Neural-network predictions

[ML-DFT (r2SCAN)] Cu2GeSeP2 in #9: mean atomic volume = 18.7 Å³ per atom
[ML-DFT (r2SCAN)] Zn4LaAlAs2Se4 in #5: mean atomic volume = 23.9 Å³ per atom
[ML-r2SCANh] Ba2CaSn2GeO8 in #63: mean atomic volume = 14.9 Å³ per atom
[ML-DFT (r2SCAN)] V2Se3 in #11: mean atomic volume = 20.2 Å³ per atom
[ML-DFT (r2SCAN)] TaCrAl2 in #99: mean atomic volume = 14.9 Å³ per atom
[ML-DFT (r2SCAN)] KIn2As2 in #166: mean atomic volume = 29.9 Å³ per atom
[ML-DFT (r2SCAN)] CuGa2Si2 in P-3m1: mean atomic volume = 17.5 Å³ per atom
[ML-r2SCANh] Tl4Ta12O35S in #8: mean atomic volume = 13.3 Å³ per atom